These notes report only estimates from a machine-learned model of what the named methods would give, not calculations or measurements. Some random noise has been added.

Estimated DFT (r2SCAN) | an interface between Sc3Si5 (AlB2 type with ordered vacancies) and Ge (001) containing the Si_Ge substitutional defect (remark: an idealized interface) | interfacial dopant segregation energy | 0.2 eV
We consider the molybdenum interstitial at the junction of Zn and SiGe (001) (remark: an idealized interface), for which the estimated DFT (r2SCAN) minimum segregation energy (interface minus semiconductor interior, at the most favourable site) is -2.4 eV.
Estimated DFT (r2SCAN) puts the segregation energy per dopant atom for the YGa6 (relaxed from COD 1523759)/Si (001) interface with hydrogen at an interstitial site (remark: an idealized interface) at -1.40 eV.
Q: What is the estimated DFT (r2SCAN) best-site segregation energy for the Sb_Si substitutional defect at the interface that Si (001) forms with Os (remark: an idealized interface)? A: -1.3 eV.
Q: What is the estimated DFT (r2SCAN) energy of segregation (dopant at the optimal interface site minus dopant in the semiconductor) for TiSi2 on Ge (001) with the gallium-on-Ge substitution at the interface (remark: an idealized interface)? A: -0.50 eV.
This section concerns a single aluminum atom replacing Si placed at the BaSi6 (relaxed from COD 8103027)-on-Si (001) interface (remark: an idealized interface), whose segregation energy in estimated DFT (r2SCAN) is -1.14 eV.
Density functional theory with estimated DFT (r2SCAN) puts the segregation energy (energy change on moving the dopant from inside the semiconductor to its most stable interface site) for magnesium substituting for Ge at the boundary between Ge (110) and a film of Fe (bcc) (remark: an idealized interface) at -2.1 eV.
Estimated DFT (r2SCAN) | an extra vanadium atom between lattice sites at the junction of amorphous ScTaO4 and Si (001) (remark: an idealized interface; a learned potential made the glass) | segregation energy per atom (most stable interface position minus a position inside the semiconductor) | -1.54 eV
The entry for a substitutional magnesium atom where Bi (arsenic type) meets Si (111) (remark: an idealized interface) records the estimated DFT (r2SCAN) segregation energy per dopant atom as -1.8 eV.
For substitutional boron at an interface site in the ErAs/Ge (110) stack (remark: an idealized interface), the interface segregation energy at the estimated DFT (r2SCAN) level of theory is -1.1 eV.
In the estimated DFT (r2SCAN) description of a single carbon atom replacing Ge at the Ge (110) face beneath a layer of TaSi2 (remark: an idealized interface), the segregation energy per dopant atom is about -0.7 eV.
